CaCl0.8F1.2 / ML-estimated band gap / 8.35 electron-volts